{"compound": "a-Sn0.46Ga0.42Hf0.12O1.79", "method": "ML-r2SCAN+rVV10", "remark": "a learned potential made the glass", "energy of formation ΔE_f [eV atom⁻¹]": -2.1}
{"compound": "a-Al0.59Sn0.27Hf0.14O1.7", "method": "ML-r2SCAN+rVV10", "remark": "a learned potential made the glass", "energy of formation ΔE_f [eV atom⁻¹]": -2.8}
{"compound": "a-Si0.69Ca0.26Ta0.05O1.76", "method": "ML-r2SCAN+rVV10", "remark": "a learned potential made the glass", "energy of formation ΔE_f [eV atom⁻¹]": -3.1}
{"compound": "amorphous Al49Si34B17 oxynitride with 17% N", "method": "ML-r2SCAN+rVV10", "remark": "a learned potential made the glass", "energy of formation ΔE_f [eV atom⁻¹]": -2.6}
{"compound": "Ga0.67As0.2Sb0.13 metallic glass", "method": "ML-r2SCAN+rVV10", "remark": "a learned potential made the glass", "energy of formation ΔE_f [eV atom⁻¹]": 0.0}
{"compound": "a-S0.35Zr0.27Te0.26As0.12", "method": "ML-r2SCAN+rVV10", "remark": "a learned potential made the glass", "energy of formation ΔE_f [eV atom⁻¹]": -0.8}
{"compound": "a-In0.94Ti0.06O1.53", "method": "ML-r2SCAN+rVV10", "remark": "a learned potential made the glass", "energy of formation ΔE_f [eV atom⁻¹]": -1.9}
{"compound": "a-Zn0.49Zr0.22Si0.21In0.08O1.47", "method": "ML-r2SCAN+rVV10", "remark": "a learned potential made the glass", "energy of formation ΔE_f [eV atom⁻¹]": -2.5}
{"compound": "amorphous Zr32Zn32Sn19Al17 oxide", "method": "ML-r2SCAN+rVV10", "remark": "a learned potential made the glass", "energy of formation ΔE_f [eV atom⁻¹]": -2.6}
{"compound": "a-Zr0.5Y0.21Hf0.17Zn0.12O1.77", "method": "ML-r2SCAN+rVV10", "remark": "a learned potential made the glass", "energy of formation ΔE_f [eV atom⁻¹]": -3.6}
{"compound": "a-Sn0.5Ga0.39Zn0.11O1.7", "method": "ML-r2SCAN+rVV10", "remark": "a learned potential made the glass", "energy of formation ΔE_f [eV atom⁻¹]": -1.8}
{"compound": "a-Mg0.52Si0.41B0.07O1.45", "method": "ML-r2SCAN+rVV10", "remark": "a learned potential made the glass", "energy of formation ΔE_f [eV atom⁻¹]": -3.0}